Estimates only: a machine-learned model predicted what each named method would give, and no value below is a calculation or measurement. Some random noise has been added.

Note on the W–Ca complex (W_{i}–Ca_{Cd}) in cadmium(II) telluride: E_b (energy cost of separating the pair) for neutral pair from neutral constituents with estimated DFT-HSE06 is about 0.9 eV.
Using estimated DFT-r2SCAN, we find that the bulk-to-interface transfer energy (dopant energy at the best interface site minus that in the semiconductor) for the Li/Si (100) heterointerface hosting an extra Mn atom between lattice sites (remark: an idealized interface) is -0.5 eV.
The entry for VSi-terminated V3Si (001) covered first with Al at 13.8 atoms per nm² and then with Cu (001) (remark: not checked against measurements) records the estimated DFT-r2SCAN relaxed interfacial work of separation as 2.7 J m⁻².
The predicted impurity-modified work of separation for the Nb (110)/corundum-structured Al2O3 (11-20) interface after the addition of Cl at a coverage of 0.40 ML (remark: not checked against measurements), using estimated DFT-r2SCAN, is 0.02 J m⁻².
Modelling the complex formed by a palladium atom occupying an aluminum lattice site and a barium atom occupying an aluminum lattice site (PdAl–BaAl) in theta-Al2O3 with estimated DFT-HSE06, one finds that the binding energy (positive if they attract) (between neutral defects) is 0.6 eV.
Q: What is the estimated r2SCAN+rVV10 work of adhesion (energy per area to part the interface into relaxed surfaces, leaving the impurity where the energy is lower) for Nb (110) on polar orthorhombic hafnia-structured ZrO2 (100) with O at 1 monolayer coverage where the two meet (remark: this method failed a lab check: a work of adhesion's change between two substrates)? A: about 1.5 J m⁻².
Method: estimated DFT-HSE06; property: binding energy (positive if they attract) (between neutral defects); structure: As_{N}–Cl_{i} in 2H-aluminium nitride; value: 0.4 eV.
